Predictions of a model fitted to DFT for real and hypothetical materials.

Compound  Space group  Functional  ρ(300 K) [μΩ·cm]
LiCaNi2Pd2  P4/mmm  ML-r2SCAN  11.0
CaGeIn4  Cmcm  ML-r2SCAN  31.0